Machine-learning estimates, not calculations

Fd$\bar{3}$m MgAl$_2$O$_4$(100)/C2/c Li$_3$TaO$_4$(001) junction by surrogate r2SCAN+rVV10 => work per unit area to separate the interface into two free surfaces 1.74 J/m2
Pnma Co2Si(001) on C2/c SnNb2O6(100) by surrogate r2SCAN+rVV10 (remark: this method failed a lab check: work of separation) => work per unit area to separate the interface into two free surfaces 1 J/m2
P6$_3$/mmc Hf(10$\bar{1}$0)/P6/mmm TiB$_2$(10$\bar{1}$2) junction by surrogate r2SCAN+rVV10 => work per unit area to separate the interface into two free surfaces 4.64 J/m2
Fm-3m TaN(100) on Pnma TiB(001) by surrogate r2SCAN+rVV10 => work per unit area to separate the interface into two free surfaces 5.5 J/m2
P6/mmm MgB2(0001) on Fd-3m TiW(111) [bcc (111)] by surrogate r2SCAN+rVV10 => work per unit area to separate the interface into two free surfaces 6 J/m2
Fm$\bar{3}$m Co$_2$MnSi(110)/Pnma Sn$_2$S$_3$(101) junction by surrogate r2SCAN+rVV10 (remark: this method failed a lab check: work of separation) => work per unit area to separate the interface into two free surfaces 1.37 J/m2
P-3m1 MgBr2(0001) on R-3m RbSmS2(10-14) by surrogate r2SCAN+rVV10 => work per unit area to separate the interface into two free surfaces 0.21 J/m2
F$\bar{4}$3m ZnSe(110)/Fd$\bar{3}$m ZnAl$_2$S$_4$(110) junction by surrogate r2SCAN+rVV10 => work per unit area to separate the interface into two free surfaces 0.47 J/m2
P4/mmm MnPd(110)/P6/mmm ZrB$_2$(11$\bar{2}$0) junction by surrogate r2SCAN+rVV10 => work per unit area to separate the interface into two free surfaces 3.51 J/m2
Bi(0001)/Ga-terminated Ti$_2$GaC(0001) by surrogate r2SCAN+rVV10 (remark: this method has passed no lab check, and failed one on pairs that react) => reversible work per unit area to separate the interface into two free surfaces 0.77 J/m2
R$\bar{3}$m Ti$_8$C$_5$(0001)/Pmn2$_1$ WTe$_2$(001) junction by surrogate r2SCAN+rVV10 => work per unit area to separate the interface into two free surfaces 2.15 J/m2
Pm$\bar{3}$m ScRh$_3$(111)/Pnnm RuSb$_2$(101) junction by surrogate r2SCAN+rVV10 (remark: this method failed a lab check: work of separation) => work per unit area to separate the interface into two free surfaces 3.06 J/m2
Cd(0001)/MoB$_2$(10$\bar{1}$4) by surrogate r2SCAN+rVV10 (remark: this method has passed no lab check, and failed one on pairs that react) => reversible work per unit area to separate the interface into two free surfaces 1.75 J/m2
Fd-3m LaPt2(110) on Pm-3n V3Ge(110) by surrogate r2SCAN+rVV10 => work per unit area to separate the interface into two free surfaces 4.18 J/m2
P$\bar{3}$m1 NiTe$_2$(0001)/P$\bar{4}$m2 InGaAs$_2$(100) [zincblende (110)] junction by surrogate r2SCAN+rVV10 (remark: this method failed a lab check: work of separation) => work per unit area to separate the interface into two free surfaces 0.43 J/m2
P6$_3$/mmc Re(10$\bar{1}$0)/P$\bar{3}$m1 SrMg$_2$As$_2$(10$\bar{1}$1) junction by surrogate r2SCAN+rVV10 (remark: this method failed a lab check: work of separation) => work per unit area to separate the interface into two free surfaces 1.71 J/m2
Fm-3m SrO(100) on P21/c TaON(100) by surrogate r2SCAN+rVV10 => work per unit area to separate the interface into two free surfaces 0.99 J/m2
Fm-3m Au(100) on P4/mmm Sr2Nb5O9(001) by surrogate r2SCAN+rVV10 => work per unit area to separate the interface into two free surfaces 1.72 J/m2
F$\bar{4}$3m BN(110)/Imma Zn$_2$SnO$_4$(100) [spinel (110)] junction by surrogate r2SCAN+rVV10 => work per unit area to separate the interface into two free surfaces 1.86 J/m2
Cmcm YSi(001)/Pnma Ca$_2$SiO$_4$(010) junction by surrogate r2SCAN+rVV10 (remark: this method failed a lab check: work of separation) => work per unit area to separate the interface into two free surfaces 1.41 J/m2
La(001)/MoB(110) by surrogate r2SCAN+rVV10 (remark: this method has passed no lab check, and failed one on pairs that react) => reversible work per unit area to separate the interface into two free surfaces 2.78 J/m2
P2$_1$/m Ir$_4$Si$_5$(001)/Pm$\bar{3}$m LaPd$_3$(110) junction by surrogate r2SCAN+rVV10 => work per unit area to separate the interface into two free surfaces 3.74 J/m2
C2/m TaSb$_2$(20$\bar{1}$)/Pm$\bar{3}$n W(110) junction by surrogate r2SCAN+rVV10 => work per unit area to separate the interface into two free surfaces 3.09 J/m2
Ce(001)/YF$_3$(111) by surrogate r2SCAN+rVV10 (remark: this method failed a lab check: a work of adhesion's change between two substrates) => reversible work per unit area to separate the interface into two free surfaces 1.03 J/m2